Approximate values from a learned model (not calculations)

1. Ca1 Cu3 O6 Sr2 [No. 123]: ML-r2SCAN meta-GGA cohesive energy 4.8 eV/atom
2. Ag1 F4 Sr1 [No. 140]: ML-r2SCAN meta-GGA cohesive energy 4.2 eV/atom
3. O14 Sb5 Sc1 [No. 2]: ML-r2SCAN meta-GGA cohesive energy 4.6 eV/atom
4. Ir1 N1 Nb1 O7 [No. 225]: ML-r²SCAN+rVV10 cohesive energy 5.1 eV/atom